Rough figures, taken from calculations and perturbed at random

approximate HSE06 gives the 1NN complex of substitutional P on the Si site with the Ge_Si substitutional defect in alpha-quartz SiO2 [P3221] (remark: the host may rearrange around Ge_Si–P_Si(-1)) an energy lowering upon pairing, Ge_Si(0) + P_Si(-1) → Ge_Si–P_Si(-1) of 0.9 eV.
approximate HSE06 gives the 1NN complex of the W vacancy with a vacancy left by a missing W atom in bulk 2H-WS2 (remark: v_W–v_W(-3) may not be converged) a binding energy (attraction positive) for v_W(-2) + v_W(-1) → v_W–v_W(-3) of 1.75 eV.